Surrogate-model predictions

Task: estimate the ML-estimated HSE06 result for a Fe_Al-Zr_Al pair in wurtzite AlN (remark: shallow levels aren't counted).
Answer: transition level ε(-1/-2) measured from the VBM 5.51 eV

Q: What does ML-estimated HSE06 give for an In_Zr-Sc_Zr pair in monoclinic ZrO2 (P2_1/c, #14) (remark: shallow levels aren't counted)?
A: The transition level ε(0/-2) measured from the VBM is 1.17 eV.

Q: What does estimated HSE06 give for interstitial H next to interstitial N in β-Ga2O3 (C2/m)?
A: The pair binding energy (positive if bound) for (H_i-N_i)^× from H_i^• + N_i′ is 1.53 eV.

Q: What does ML-HSE06 give for a Mn_i-Mn_i pair in diamond cubic Si (Fd-3m, #227)?
A: The pair binding energy (positive if bound) for neutral pair from neutral constituents is 1.13 eV.

Task: estimate the ML-predicted r2SCAN result for migration of the Mo_In–V_In pair in bixbyite In2O3 (Ia-3, #206) (q = -3).
Answer: migration barrier 2.61 eV

Q: What does ML-estimated HSE06 give for a Si_Ga-V_N pair in hexagonal GaN?
A: The pair binding energy (positive if bound) for (Si_Ga-V_N)^× from Si_Ga^• + V_N′ is 0.29 eV.

Task: estimate the ML-predicted r2SCAN result for migration of the Al_In–V_In pair in zinc-blende InP (F-43m, #216) (q = -3).
Answer: migration barrier 2.28 eV

Q: What does surrogate HSE06 give for a V_O-Hf_i pair in baddeleyite-type HfO2?
A: The pair binding energy (positive if bound) for (V_O-Hf_i)^•••• from V_O^• + Hf_i^••• is 0.55 eV.

Task: estimate the ML-predicted HSE06 result for Sb on Ca's site next to Ta on Ca's site in CaF2 (Fm-3m).
Answer: pair binding energy (positive if bound) for neutral pair from neutral constituents 2.69 eV

Q: What does ML-HSE06 give for a V_Si-Mn_i pair in Si2N2O (Cmc2_1, #36)?
A: The pair binding energy (positive if bound) for neutral pair from neutral constituents is 6.3 eV.

Q: What does surrogate HSE06 give for a Ga_Si-Y_Si pair in beta-Si3N4?
A: The pair binding energy (positive if bound) for (Ga_Si-Y_Si)′′ from Ga_Si′ + Y_Si′ is -0.72 eV.

Q: What does ML-predicted HSE06 give for a Pd_Ge-K_i pair in zinc-blende Si0.5Ge0.5 (F-43m, #216) (an ordered alloy)?
A: The pair binding energy (positive if bound) for (Pd_Ge-K_i)′ from Pd_Ge′′ + K_i^• is 0.86 eV.

Task: estimate the ML-estimated HSE06 result for a Be_Ga-Li_Ga pair in cubic GaAs.
Answer: pair binding energy (positive if bound) for (Be_Ga-Li_Ga)′′ from Be_Ga′ + Li_Ga′ -0.16 eV

Task: estimate the ML-predicted HSE06 result for F on C's site next to interstitial Cl in C (Fd-3m).
Answer: pair binding energy (positive if bound) for EF at the CBM 4.96 eV

Task: estimate the estimated HSE06 result for a V_O-Cr_i pair in ordered Hf0.5Zr0.5O2 (Pc, #7) (an ordered alloy).
Answer: pair binding energy (positive if bound) for (V_O-Cr_i)^••••• from V_O^•• + Cr_i^••• -0.43 eV

Q: What does estimated HSE06 give for a Ga_B-Se_N pair in h-BN (P6_3/mmc, #194)?
A: The pair binding energy (positive if bound) for (Ga_B-Se_N)′ from Ga_B′ + Se_N^× is 3.08 eV.

Q: What does ML-estimated HSE06 give for an As_O-O_i pair in sapphire (Al2O3)?
A: The pair binding energy (positive if bound) for EF at the VBM is 1.39 eV.

Q: What does estimated HSE06 give for a Cl_O-Ni_i pair in wurtzite ZnO?
A: The pair binding energy (positive if bound) for EF at midgap is -0.59 eV.

Q: What does ML-predicted r2SCAN give for diffusion of interstitial As in garnet Y3Al5O12 (Ia-3d, #230) (q = -1)?
A: The migration barrier is 0.7 eV.

Q: What does estimated HSE06 give for a Na_Sn-Be_i pair in rutile SnO2 (remark: shallow levels aren't counted)?
A: The transition level ε(0/-1) measured from the VBM is 0.92 eV.

Task: estimate the surrogate r2SCAN result for diffusion of interstitial Nb in zinc-blende GaSb (F-43m, #216) (q = +1).
Answer: migration barrier 1.24 eV

Task: estimate the ML-estimated HSE06 result for migration of the Nb_Zn–V_Zn pair in zinc-blende ZnS (F-43m, #216) (q = 0).
Answer: migration barrier 1.7 eV

Q: What does surrogate HSE06 give for an Al_In-Al_Zn pair in InGaZnO4 (P2/m, #10) (an ordered alloy)?
A: The pair binding energy (positive if bound) for EF at the VBM is -0.08 eV.

Q: What does ML-predicted HSE06 give for Fe on Hf's site next to Ta on Hf's site in HfSiO4 (I41/amd)?
A: The pair binding energy (positive if bound) for EF at midgap is 0.34 eV.